Estimates for ideal, clean interfaces

| compound | theory | work of separation W_sep [J/m2] |
|---|---|---|
| tetragonal PdHg(101)/cubic DyH2(111) interface | ML-r2SCAN+rVV10 | 2 |
| orthorhombic CdP2(100)/orthorhombic GeF2(100) interface | ML-r2SCAN+rVV10 | 0.4 |